{"compound": "CsHgF₃ (110) [Pm3̄m]/copper indium diselenide (101̄0) [P6₃/mmc] junction", "method": "ML-r²SCAN+rVV10 with HSE06 band edges", "valence band offset Ev(CsHgF₃) − Ev(CuInSe₂) [eV]": -1.64}
{"compound": "AgLaOS (001) [P4/nmm]/tristrontium silicate (110) [P4/ncc] junction", "method": "ML-r²SCAN+rVV10 with HSE06 band edges", "valence band offset Ev(AgLaOS) − Ev(Sr₃SiO₅) [eV]": 0.74}
{"compound": "barium titanate (010) [Amm2]/Mg₃NF₃ (100) [Pm3̄m] junction", "method": "ML-r²SCAN+rVV10 with HSE06 band edges", "valence band offset Ev(BaTiO₃) − Ev(Mg₃NF₃) [eV]": -1.50}
{"compound": "barium zirconate (100) [Pm3̄m]/hafnium oxysulfide (100) [P2₁3] junction", "method": "ML-r²SCAN+rVV10 with HSE06 band edges", "valence band offset Ev(BaZrO₃) − Ev(HfOS) [eV]": -1.50}